Provenance: each value below was estimated by a machine-learned model emulating the named method, and none was calculated or measured. Some random noise has been added.

Applied to the Al(001)/β-gallia-type Ga2O3(010) boundary decorated with C at a dose of 1.3e15 cm^-2 (remark: this method failed a lab check: a work of adhesion's change between two substrates), ML-r2SCAN+rVV10 gives the work of separation after relaxation as about 1.9 J/m².
Within the ML-HSE06 approximation, the pair binding energy (neutral charge states, negative if unbound) for the Bi-on-O substitution immediately neighbouring substitutional As on the O site in quartz-type GeO2 takes the value 0.8 eV.
The ML-r2SCAN result for the segregation energy (negative when the best interface site is more stable than a site inside the semiconductor) of an interface between GdSi2 and Si(110) containing one Sc atom in an interstitial position (remark: an idealized interface) is -2.4 eV.
Note on H substituting for As next to S substituting for As in zinc-blende AlAs: pair binding energy (energy of the isolated neutral defects minus that of the neutral pair) with ML-HSE06 is 1.3 eV.
The predicted interfacial segregation energy for interstitial Ni at the plane of contact between HfZn2 and Si(001) (remark: an idealized interface), using ML-r2SCAN, is -2.08 eV.
Here the total binding energy for a complex of one vacancy and one Be and one S on adjoining lattice sites in Si (remark: all defects neutral) is given by ML-HSE06 as 4.2 eV.
Note that the ML-r2SCAN interfacial segregation energy for YPt2 on Si(001) with one Mo atom in an interstitial position at the interface (remark: an idealized interface) is -2.2 eV.
